Compound & Space group & Theory & Refractive index for 589 nm light polarised parallel to the c-axis \\
\hline
YAl$_{7}$Sn$_{2}$O$_{14}$ & Pmn2$_{1}$ & ML-r2SCAN shifted to the HSE06 gap & 1.8 \\
SrIn$_{2}$Se$_{2}$S$_{2}$ & Cccm & ML-r2SCAN+rVV10 shifted to the HSE06 gap & 2.6 \\
FeCdGe$_{2}$P$_{4}$ & I$\bar{4}$ & ML-r2SCAN shifted to the HSE06 gap & 4.2 \\
Ba$_{2}$In$_{7}$CuBi$_{2}$Se$_{16}$ & Cm & ML-r2SCAN+rVV10 shifted to the HSE06 gap & 3.2 \\
CaCu$_{2}$GeO$_{4}$ & I$\bar{4}$2m & ML-r2SCAN shifted to the HSE06 gap & 2.1 \\
Rb$_{3}$Y(CO$_{3}$)$_{3}$ & Ama2 & ML-r2SCAN shifted to the HSE06 gap & 1.6 \\
HgTiLaS4 & Imma & ML-r2SCAN shifted to the HSE06 gap & 3.0 \\
Fr$_{2}$Rb$_{4}$Ca$_{3}$Br$_{8}$Cl$_{4}$ & I4/mmm & ML-r2SCAN+rVV10 shifted to the HSE06 gap & 1.7 \\
Er3SiO4(SO3)2F & Pnna & ML-r2SCAN shifted to the HSE06 gap & 1.8 \\
SrSbO$_{3}$ & R3 & ML-r2SCAN shifted to the HSE06 gap & 2.1 \\
Sc$_{2}$PoO$_{2}$ & I4/mmm & ML-r2SCAN shifted to the HSE06 gap & 3.2 \\
Ba$_{4}$Ga$_{2}$Te$_{2}$Se$_{5}$ & Cm & ML-r2SCAN+rVV10 shifted to the HSE06 gap & 2.6 \\